orthorhombic C7H9I4NTa (Aea2, No. 41) by ML-r²SCAN+rVV10 → cohesive energy per atom 4.5 eV/atom
Au (110)/SnS2 (0001) stack by ML-r²SCAN+rVV10 → interface dipole (ID) -0.2 eV
ZnTaCa6 (P4/mmm) by ML-r²SCAN → absorption cross section per unit volume of a small sphere in water from 400 to 700 nm 43 μm²/μm³
orthorhombic NaCaPO4 (sodium calcium phosphate) (Pnma, No. 62) by ML-r²SCAN → electronic zero-frequency reflectivity R(0) 0.051
tetragonal Sb3Pt12Ge (P4/mmm, No. 123) by ML-r²SCAN → reflectivity (550 nm) 60 %
MgAl5Sn (P4/mmm) by ML-r²SCAN → lowest volume plasmon energy Ep 14 eV
tetragonal Pt6RuIr6Cu5Hf3 (P42/m, No. 84) by ML-r²SCAN → atomization energy per atom with SOC 5.9 eV/atom
Na2MnIr2S6 (C2/m) by ML-r²SCAN → ΔE to next VB (same spin) 0.07 eV